Estimates, from a fitted model

ML-estimated out-of-plane lattice constant (La₃Ga₀.₉₆Al₄.₀₄SnO₁₄ (P321)): 5.13 ångströms
ML-estimated out-of-plane lattice constant (Ga₃GeNd (I4mm)): 10.39 ångströms